Output of a DFT surrogate for known or invented materials:

orthorhombic intermetallic Sc2Ti3Ga5Ag5 (P222_1) was studied in ML-r2SCAN, where its solar absorptance at zero transmittance equals 44 %. Within ML-r2SCAN, Sc2InN3 (P-3m1) (at 300 K) is found to have a constant-volume heat capacity of 2.8 MJ/(m³ K). Fm-3m NiSi2(111) on F-43m BN(110) was studied in ML-r2SCAN+rVV10, where its interface dipole equals -0.1 eV. tetragonal ScCuSi (scandium copper silicide) (P4/nmm) was studied in ML-r2SCAN, where its cohesion energy equals 4.8 eV atom⁻¹. triclinic VCu2Ni2Pt6Au3 (P1) was studied in ML-r2SCAN, where its B/G ratio equals 3.4. MnTaNbO6 (P42nm) was studied in ML-r2SCAN+U, where its energy separation to the next conduction band of the same spin equals 0.0 eV. orthorhombic MgCrRhO4 (magnesium chromium rhodium oxide) (Imma) was studied in ML-r2SCAN+U, where its vibrational Helmholtz energy A_vib at 200 K equals 71 meV atom⁻¹. monoclinic Sr2Mn2Si2P (C2/m) was studied in ML-r2SCAN, where its product of resistivity and electron mean free path along the most favourable axis equals 33 ×10⁻¹⁶ Ω m².